Machine-learning estimates, not calculations

BN in F-43m, B on N's site next to interstitial vanadium (V, which isn't a vacancy) / estimated HSE06 (remark: shallow levels aren't counted) / donor level (0/+) above Ev: 3.56 eV